Approximate values from a learned model for materials that may not exist (not simulated directly):

Calculations on C9H7BrO2 (P1) with ML-r2SCAN+rVV10 yield a hole mass of 6.7 m_e.